compound & space group & system & theory & migration barrier Em [eV] \\
\hline
RaLa2ZnGe4Au3 & #115 & La diffusion via vacancies, path: the easiest & ML-r2SCAN on a learned potential's paths & 2.71 \\
Si2BAs & I-42d & As migration by the vacancy mechanism, path: the easiest & ML-r2SCAN on a learned potential's paths & 2.97 \\
CoMnSc2O6 & #157 & Sc diffusion via vacancies, ion charge: 2, path: the easiest & ML-HSE06 on a learned potential's paths & 1.82 \\
CaIn4O7 & #15 & Ca diffusion via vacancies, ion charge: 2, path: the easiest & ML-r2SCAN on a learned potential's paths & 3.23 \\